In place of calculations or measurements, all entries below give a machine-learned model's estimate of what the named method would yield. Some random noise has been added.

Estimated E$_{bind}$ (neutral defects, positive if bound) for a W interstitial defect next to a vanadium interstitial defect in Ge (surrogate hybrid DFT (HSE06)): 1.7 eV.
For Ca on Si's site next to Sr on Si's site in diamond cubic Si (Fd-3m), surrogate hybrid DFT (HSE06) gives the binding energy (neutral pair from neutral constituents, > 0 is attractive) as about 2.2 eV.
The value we adopt for the surrogate hybrid DFT (HSE06) binding energy (positive if they attract) (between neutral defects) of the sulfur–vacancy complex (S_i–V_Ge) in zinc-blende SiGe (long-range-ordered alloy) is 3.2 eV.
For a system consisting of a film of Co(0001) on rutile-structured TiO2(100) with fluorine at an areal density of 2.5 nm^-2 at the interface (remark: this method failed a lab check: a work of adhesion's change between two substrates), the surrogate r²SCAN+rVV10 relaxed interfacial work of separation is about 1.3 J/m².
